Estimated by a model fitted to DFT

| Compound | Method | Remark | Result |
|---|---|---|---|
| Zr-terminated 211 MAX-structured Zr2SnC (0001) covered by Au (001) | surrogate r2SCAN+rVV10 | this method has passed no lab check, and failed one on pairs that react | interface separation energy 4.18 J m-2 |
| cubic KCl (110) covered by orthorhombic Ti6Ge5 (010) | surrogate r2SCAN+rVV10 | this method failed a lab check: work of separation | work of separation per unit area 0.59 J m-2 |